Machine-learning estimates, not calculations

We ran ML-estimated r2SCAN on the F_O–V_O complex with charge +1 in anatase TiO2 and found that its diffusion barrier is 2.23 eV.

When O at an interstitial site and one W atom in place of a host Hf atom on neighbouring sites in HfSiO4 in I41/amd is calculated with ML-predicted HSE06 (remark: shallow levels aren't counted), the transition level for -2/-3 relative to the VBM is 6.2 eV.

When As substituting for Ga adjacent to the Ti-on-Ga substitution in CuAu-I ordered InGaAs2 in P-4m2 (an ordered alloy) is calculated with estimated HSE06, the fixed-charge binding energy (q = +2) is -0.2 eV.

When N on O's site next to interstitial vanadium (V, which isn't a vacancy) in α-SnO in P4/nmm is calculated with surrogate hybrid DFT (HSE06), the pair binding energy (N_O⁻ + vanadium_i³⁺ -> (N_O–vanadium_i)²⁺, positive if bound) is 1.18 eV.

When the first-neighbour pair formed by Be on the Si sublattice and a single Ge atom replacing Si in 3C-SiC in F-43m is calculated with surrogate HSE06 (remark: shallow levels aren't counted), the transition level for -1/-2 relative to the VBM is 1.29 eV.

When tungsten migration by the vacancy mechanism in GaSb in F-43m (zinc-blende, on Ga's site, paired with a vacancy of Ga, charge +1) is calculated with ML-r2SCAN, the energy barrier for diffusion (excluding formation) is 1.9 eV.

When a F atom occupying an O site paired with Nb replacing a Zn atom in wurtzite ZnO is calculated with ML-predicted HSE06, the binding energy (positive if they attract) (F_O(+1) + Nb_Zn(+1) → F_O–Nb_Zn(+2)) is -0.64 eV.

We ran ML-HSE06 on a complex of aluminum substituting for lanthanum and substitutional selenium on the oxygen sublattice in hexagonal La2O3 (remark: shallow levels aren't counted) and found that its transition level above valence band (+6/+4) is 0.75 eV.

We ran surrogate r2SCAN on Sn(i) in the +4 charge state in ZnS (zinc-blende) and found that its migration barrier is 1.74 eV.

When the +3 state of diffusing W interstitials in rhombohedral LaAlO3 is calculated with ML-r2SCAN, the diffusion barrier is 2.14 eV.

When a complex of a Si_In substitution and a F atom at an interstitial site in zinc-blende InP in F-43m is calculated with ML-HSE06, the binding energy when E_F lies at the conduction band's bottom is 0.5 eV.

When Zn(i)(+1) in SiO2 in P3221 (α-quartz) is calculated with surrogate HSE06, the energy barrier for diffusion (excluding formation) is 0.1 eV.

We ran ML-HSE06 on a nearest-neighbor pair of a Be_i interstitial and a Si_Ga substitution in α-GaN and found that its binding energy in the neutral charge state is -0.2 eV.

We ran estimated HSE06 on Mg on Cu's site next to S on O's site in cuprite (Cu2O) (remark: shallow levels aren't counted) and found that its position of the 0/-1 level above the VBM is 1.8 eV.

When a nearest-neighbor pair of Fe at a Ga site and an Al atom occupying a Ga site in β-Ga2O3 in C2/m is calculated with ML-HSE06, the Fermi-level-dependent binding energy at the conduction band's bottom is 0.01 eV.

We ran surrogate r2SCAN on the Ca_Ga-V_Ga pair [-4] in zinc-blende GaP and found that its long-range migration barrier is 2.23 eV.